These calculated values have been blurred a little, so none is exact

{"formula": "monoclinic hafnia", "case": "tungsten-carbon pair (W(Hf)–C(O))", "xc": "approximate HSE06", "remark": "C_O–W_Hf can rearrange into a lower defect", "(1−/2−) charge transition level above the VBM [eV]": 4.97}
{"formula": "tungstenite (tungsten disulphide)", "sg": "P63/mmc", "case": "vacancy-rhenium pair (V(W)–Re(W))", "xc": "approximate HSE06", "remark": "Re_W–v_W(-3) may not be converged", "(2−/3−) charge transition level above the VBM [eV]": 1.43}
{"formula": "rhombohedral LAO", "case": "magnesium-hafnium pair (Mg(Al)–Hf(Al))", "xc": "approximate HSE06", "(1+/0) charge transition level above the VBM [eV]": 0.46}
{"formula": "ZnSe (zinc(II) selenide)", "case": "vacancy-vacancy pair (V(Zn)–V(Zn))", "xc": "approximate HSE06", "remark": "v_Zn–v_Zn(0) can rearrange into a lower defect; the host may rearrange around v_Zn–v_Zn(0); v_Zn–v_Zn can rearrange into a lower defect", "(0/2−) charge transition level above the VBM [eV]": 1.38}
{"formula": "MgO (magnesia)", "case": "sodium-nitrogen pair (Na(Mg)–N(O))", "xc": "approximate HSE06", "(1−/2−) charge transition level above the VBM [eV]": 3.09}
{"formula": "ZnO (zinc(II) oxide)", "case": "lithium dopant on a zinc site (Li(Zn))", "xc": "approximate HSE06", "remark": "a level of Li_Zn(0) may be missing; Li_Zn probably holds its hole too weakly here", "(0/1−) charge transition level above the VBM [eV]": 0.13}
{"formula": "monoclinic zirconium dioxide", "case": "hydrogen-tantalum pair (H(i)–Ta(Zr))", "xc": "approximate HSE06", "(0/1−) charge transition level above the VBM [eV]": 4.44}
{"formula": "corundum (aluminum oxide)", "case": "fluorine-carbon pair (F(O)–C(Al))", "xc": "approximate HSE06", "remark": "C_Al–F_O(-3) has rearranged away from the named sites; C_Al–F_O(-4) can rearrange into a lower defect; C_Al–F_O(-4) has rearranged away from the named sites; C_Al–F_O(-4) may not be converged; C_Al–F_O can rearrange into a lower defect", "(3−/4−) charge transition level above the VBM [eV]": 6.92}
{"formula": "β-silicon nitride", "case": "boron-aluminum pair (B(Si)–Al(Si))", "xc": "approximate HSE06", "(1−/2−) charge transition level above the VBM [eV]": 1.08}
{"formula": "InGaZnO4 (IGZO)", "sg": "P2/m", "case": "nitrogen-aluminum pair (N(O)–Al(Zn)), an ordered alloy", "xc": "approximate HSE06", "remark": "Al_Zn–N_O(+5) has rearranged away from the named sites; Al_Zn–N_O(+5) may not be converged; the host may rearrange around Al_Zn–N_O(+5)", "(5+/1+) charge transition level above the VBM [eV]": 0.78}
{"formula": "GaN (gallium(III) nitride)", "case": "vacancy-calcium pair (V(Ga)–Ca(Ga))", "xc": "approximate HSE06", "remark": "the host may rearrange around Ca_Ga–v_Ga(-1); Ca_Ga–v_Ga can rearrange into a lower defect", "(1−/3−) charge transition level above the VBM [eV]": 2.02}
{"formula": "HfSiO4", "sg": "I41/amd", "case": "F on O's site next to a vacancy of O", "xc": "approximate HSE06", "(3+/1+) charge transition level above the VBM [eV]": 3.22}
{"formula": "zinc-blende SiGe", "case": "vacancy-arsenic pair (V(Ge)–As(Si)), an ordered alloy", "xc": "approximate HSE06", "remark": "As_Si–v_Ge(+1) can rearrange into a lower defect; As_Si–v_Ge(0) can rearrange into a lower defect; at or just beyond a band edge in HSE06", "(1+/0) charge transition level above the VBM [eV]": 0.29}
{"formula": "GaSb (gallium antimonide)", "case": "vacancy-vacancy pair (V(Sb)–V(Ga))", "xc": "approximate HSE06", "(0/2−) charge transition level above the VBM [eV]": 0.43}
{"formula": "low quartz (silicon dioxide)", "case": "fluorine-fluorine pair (F(i)–F(i))", "xc": "approximate HSE06", "remark": "the host may rearrange around F_i–F_i(0)", "(0/2−) charge transition level above the VBM [eV]": 3.65}
{"formula": "4H-SiC", "sg": "P63mc", "case": "Be on Si's site next to vanadium (V, which isn't a vacancy) on Si's site", "xc": "approximate HSE06", "(0/1−) charge transition level above the VBM [eV]": 0.52}
{"formula": "AlN (aluminum nitride)", "case": "titanium-oxygen pair (Ti(Al)–O(N))", "xc": "approximate HSE06", "(2+/1+) charge transition level above the VBM [eV]": 2.62}
{"formula": "h-boron nitride", "sg": "P63/mmc", "case": "magnesium dopant on a boron site (Mg(B))", "xc": "approximate HSE06", "(0/1−) charge transition level above the VBM [eV]": 1.72}
{"formula": "HfZrO4 (HZO)", "sg": "Pc", "case": "gallium dopant on a hafnium site (Ga(Hf)), an ordered alloy", "xc": "approximate HSE06", "remark": "the host may rearrange around Ga_Hf(+1)", "(1+/0) charge transition level above the VBM [eV]": 0.13}
{"formula": "cassiterite (stannic oxide)", "case": "vacancy-tantalum pair (V(Sn)–Ta(Sn))", "xc": "approximate HSE06", "remark": "Ta_Sn–v_Sn can rearrange into a lower defect", "(2−/3−) charge transition level above the VBM [eV]": 2.03}
{"formula": "monoclinic gallium(III) oxide", "case": "oxygen-oxygen pair (O(i)–O(i))", "xc": "approximate HSE06", "(2+/0) charge transition level above the VBM [eV]": 1.03}
{"formula": "cubic Sc2O3", "sg": "Ia-3", "case": "Mg on Sc's site", "xc": "approximate HSE06", "remark": "the host may rearrange around Mg_Sc(+1)", "(1+/0) charge transition level above the VBM [eV]": 0.8}
{"formula": "bixbyite yttria", "case": "hydrogen-vacancy pair (H(i)–V(Y))", "xc": "approximate HSE06", "remark": "the host may rearrange around v_Y–H_i(+1)", "(1+/2−) charge transition level above the VBM [eV]": 1.11}
{"formula": "hexagonal La2O3", "sg": "P-3m1", "case": "N on O's site", "xc": "approximate HSE06", "remark": "the host may rearrange around N_O(+7); N_O(+7) may not be converged; the host may rearrange around N_O(+5); N_O(+5) may not be converged", "(7+/5+) charge transition level above the VBM [eV]": 0.51}